Output of a DFT surrogate for possibly hypothetical materials

Crystal  Space group  Case  Theory  Remark  Result
TlBF4  Pnma  -  ML-DFT-r2SCAN  -  shear modulus 5.7 GPa
(1-20) Cs2Ga2SnC3 surface  P1  -  ML-DFT-r2SCAN  -  surface energy 0.33 J/m²
Al0.625Ga0.375As0.8125P0.1875/GaAs0.6875P0.3125 heterostructure grown on GaAs(001)  -  -  ML-HSE06 with spin–orbit coupling  this method failed a lab check  hole barrier from the first layer into the second -0.34 eV
a-Zr–Ba–O–N (33.4 at.% Zr, 5.4 at.% Ba, 39.2 at.% O and 22 at.% N)  -  -  ML-r2SCAN+rVV10  a learned potential made the glass  formation energy -2.86 eV/atom
Cs2ZnCoF6  P21/c  -  ML-r2SCAN+U  -  formation energy -2.76 eV per atom
Co8WMo3Te16  P-4m2  -  ML-DFT-HSE06  -  estimated band gap 0.53 eV
InAlP2(110) covered by ZrPd3  -  -  ML-DFT-r2SCAN  -  interface energy 0.89 J/m²
amorphous SiO2–HfO2 dielectric stack incorporating a layer of Th–Sm–O with cation fractions of 75% Th and 25% Sm  -  -  ML-DFT-r2SCAN  a learned potential made the glass; this method failed a lab check; the HfO2 is largely crystalline  threshold shift -0.405 V
titanium (Ti)  P63/mmc  dilute Ga solute  ML-DFT-r2SCAN  -  heat of solution from its element -1.15 eV
amorphous SiO2/HfO2 with an oxide layer of 75% Pm and 25% Po  -  -  ML-DFT-r2SCAN  a learned potential made the glass; this method failed a lab check; the HfO2 is largely crystalline  threshold shift -0.757 V
YCoGe  P4/nmm  -  ML-DFT-r2SCAN  -  estimated band gap 0.00 eV
gallium antimonate (GaSbO4)  P2/c  Sb_{Ga}  ML-DD-RSH-CAM  further charges may be stable  transition level above valence band (0/-1) 4.99 eV
AuCr/a-SiO2  -  -  ML-DFT-r2SCAN  a learned potential made the glass  unrelaxed work of separation 0.29 J/m²
Mg3Sc6Pt10  P-3m1  -  ML-DFT-r2SCAN  -  formation energy -1.15 eV per atom
SrZrO3/PbZr0.75Hf0.25O3 heterostructure grown on SrZrO3(001)  -  -  an ML model of a dielectric-dependent hybrid with spin–orbit coupling  this method failed a lab check  hole barrier from the first layer into the second -1.24 eV
monolayer HfSe2 supported on Tl(0001)  -  -  ML-r2SCAN+rVV10  -  unrelaxed work of separation 0.55 J/m²
(11-24) TmTiB4 surface  P6/mmm  -  ML-DFT-r2SCAN  -  work function 3.59 eV
ScCuNiW  F-43m  -  ML-PBEsol with spin–orbit coupling  -  phonon-limited resistivity at 300 K 51 μΩ cm
Ba3Lu4O9  R3  -  ML-DFT-r2SCAN  -  electronic permittivity 4.02
Pt2Ge on 4H-SiC(0001)  -  -  ML-DFT-r2SCAN  -  interface energy 0.61 J/m²
Cs2SrGeO4  P21/m  O_{i}  ML-DD-RSH-CAM  further charges may be stable  transition level above valence band (0/-1) 4.45 eV
Lu6Ge4O17  P2/c  P on Ge's site, in the growth that favours it most  ML-r2SCAN with HSE06 band edges  further charges may be stable  formation energy with Fermi level in mid gap -0.33 eV
NiMoO4  P2/c  at 300 K  ML-r2SCAN+U  -  isotopically pure lattice thermal conductivity 8.3 W/(m K)
monolayer HfS2 on Ag(100)  -  -  ML-r2SCAN+rVV10 with HSE06 band edges  this method failed a lab check  electron barrier 0.25 eV
yttrium arsenate (YAsO4)  I41/a  -  ML-r2SCAN, quasi-harmonic to first order  -  mean linear thermal expansion at 300 K by r2SCAN 6.5 10⁻⁶/K
(107) Hf3Co2 surface  I4/mmm  -  ML-DFT-PBEsol  -  work function 3.96 eV
film of Pt2B(0001) [P63/mmc] on GdScO3(001) [Pnma]  -  -  ML-r2SCAN+rVV10  this method failed a lab check  work of separation 1.85 J/m²
(011) YSbO3 surface  P21/c  -  ML-DFT-r2SCAN  -  surface energy 0.51 J/m²
film of C(0001) [P63/mmc] on Nb2O5(100) [C2/c]  -  -  ML-r2SCAN+rVV10 with HSE06 band edges  this method failed a lab check  electron barrier 0.27 eV
Sr3Ta4O12F2  R-3m  -  ML-DFT-r2SCAN  -  hole mass 2.75 m_e
barium chromate (BaCrO4)  I41/a  V_{Cr}  ML-DFT-HSE06  further charges may be stable  transition level above valence band (0/-1) 3.43 eV
monolayer h-BN supported on NiSi2(111)  -  -  ML-r2SCAN+rVV10 with HSE06 band edges  this method failed a lab check  electron barrier 3.20 eV